Machine-learning estimates, not calculations

With ML-estimated HSE, we obtain for a substitutional oxygen impurity at the nitrogen site neighboring a beryllium interstitial defect in GaN (gallium mononitride) (remark: shallow levels aren't counted) a trap level E_t − E_v (3+/1+) of 2.56 eV. Calculations on substitutional magnesium neighboring substitutional tellurium in diamond (carbon) with ML-HSE (remark: shallow levels aren't counted) yield a trap level E_t − E_v (2+/1+) of 1.34 eV.